Estimates, from a fitted model

Columns: ML-estimated room-temperature thermal conductivity [W/(m K)]; ML-estimated Debye temperature [kelvins]
Fe2Ge 9 362
LaCrSO 3.4 303
Hg0.084Zn0.756Be0.04Cd0.12Se 1.6 242
SrBiPbSe3F 0.67 184
Cs0.1K0.9I 1.6 124
cubic AlCo2S [#225] 14 435
K3Ta3MnO10 2.3 411
Sr4EuB3O10 2.5 391
MnAsSe3 3.4 195
Ca2.88Co0.09Mn0.03Ga2Ti0.03Si2.97O12 5.2 701
NaAg3Te2 [C2/m] 0.30 141
AgBi3 10 112
CsCaI3 0.57 118
ZrCrSe3 1.6 244
Mo3.75Nb1.25Ni4P4 6.9 465
CoSiSe3 3.8 226